Machine-learning estimates, not calculations

Formula	Symmetry	System	Theory	Remark	(+2/+1) thermodynamic transition level above the valence band edge [eV]
monoclinic HfO2	P2_1/c, monoclinic	lanthanum–iron defect pair (La_{Hf}–Fe_{i})	ML-estimated HSE06	shallow levels aren't counted	2.07